formula; space group; case; functional; remark; result
In2ZnSm; Cmcm; (112)-oriented surface; ML-r²SCAN; -; vacuum work function 3.92 eV
Bi2ThSb2Te3O5; P2_1; -; ML-HSE06; -; estimated band-gap energy 0.68 eV
RhIn3S6; P2; -; ML-r²SCAN; -; ΔE_f -0.70 eV per atom
SrWON2; P1; Li on Sr's site; ML-r2SCAN with HSE06 band edges; further charges may be stable; (0/−1) charge transition level above the VBM 0.06 eV